Properties predicted by machine learning for real and hypothetical materials:

At the ML-r2SCAN meta-GGA level, the (20-23) surface of Zr2PdN in P63/mmc shows a surface energy of 1.73 J/m².
According to ML-r²SCAN+rVV10, Lu3Cu3Bi4 in I-43d has a bulk modulus of 83 GPa.
At the ML-r²SCAN+rVV10 level, monoclinic Te2O5 (001) covered by body-centered tetragonal In (101) (remark: this method failed a lab check) shows a work of separation of 0.98 J/m².
At the ML-HSE06 with spin–orbit coupling level, the Zn0.625Cd0.375Se0.875Te0.125/HgxCd1−xS (x = 0.1875) heterojunction, pseudomorphic on MgSe(001) (remark: this method failed a lab check) shows a hole barrier from the first layer into the second of 0.59 eV.
According to ML-r²SCAN and r²SCAN+rVV10, FrH (francium hydride) in P42/mnm has an electronic permittivity of 3.17.
At the ML-r2SCAN meta-GGA level, ZnHf6Ir in C2/m shows a plasma frequency of 2.74 eV.
According to ML-r2SCAN meta-GGA, the (01-15) surface of Co13Si21MoP4 in R3m has a work function of 4.92 eV.
According to ML-r2SCAN meta-GGA, La3HfN4 in Pmn21 has a predicted band gap of 0.00 eV.
According to ML-r2SCAN meta-GGA, the (1-20) surface of Mg8(NH2)3(OH)2F11 in P1 has a surface energy of 0.58 J/m².
At the ML model of a dielectric-dependent hybrid with spin–orbit coupling level, the KNbO3/BaxCa1−xHfO3 (x = 0.5) heterojunction, pseudomorphic on LaYO3(001) (remark: this method failed a lab check) shows a hole barrier from the first layer into the second of 0.72 eV.
According to an ML model of the study of a defect (r²SCAN, against HSE06's band edges), an oxygen interstitial (O_i) in SnO2 (tin dioxide) in Fd-3m (remark: further charges may be stable) has a defect's formation energy in mid-gap, under the growth that favours it of 2.71 eV.
At the ML-r²SCAN+rVV10 level, amorphous titanium-zirconium-boron-nitrogen (79 at.% Ti, 6 at.% Zr, 8 at.% B and 7 at.% N, mass density 2.429 g cm⁻³) (remark: a learned potential made the glass) shows a formation energy of -0.13 eV/atom.
According to ML-DD-RSH-CAM, a fluorine interstitial (F_i) in WO2F2 (tungsten difluoride dioxide) in Pmc21 (remark: further charges may be stable) has a transition level above valence band (+1/0) of 3.01 eV.
According to ML-r2SCAN meta-GGA, Cs11SrYZr5As12 in P1 (remark: without LO-TO splitting) has a highest zone-center phonon of 289 cm⁻¹.
At the ML model of a learned potential level, amorphous Si79Al13Ti8 oxynitride with 5% N shows a density of 2.32 g/cm³.
At the ML-HSE06 hybrid DFT level, LiLaO2 in Ibam shows an electronic permittivity of 3.94.
At the ML-r2SCAN meta-GGA level, ThGeS4 in I41/acd shows a formation energy of -1.32 eV per atom.
At the ML-RPBE level, TiCuAgZn(110) in F-43m shows an adsorption energy of S by RPBE of -2.64 eV.
According to ML-r²SCAN+rVV10, bilayer Ti2PTe2 (remark: this method failed a lab check) has a work of separation of 0.371 J/m².
According to ML-r2SCAN meta-GGA, (B,Lu)Ox-inserted amorphous SiO2/HfO2 (inserted cations: 50% B, 50% Lu) (remark: a learned potential made the glass; this method failed a lab check; the HfO2 is largely crystalline) has a threshold shift of -0.186 V.
According to ML-r2SCAN meta-GGA, ScNiRuGa in F-43m has a formation energy of -0.60 eV per atom.
According to ML-r²SCAN with hybrid band edges, the a-Ge0.8Hf0.2O2/InP heterojunction (remark: a learned potential made the glass; this method failed a lab check) has an electron barrier of 1.76 eV.
According to ML-r2SCAN meta-GGA, the (011) surface of Y12Co5Sb in Immm has a work function of 3.28 eV.
According to ML-HSE06 hybrid DFT, CeO2 (ceria) in Pbca has a predicted band gap of 3.54 eV.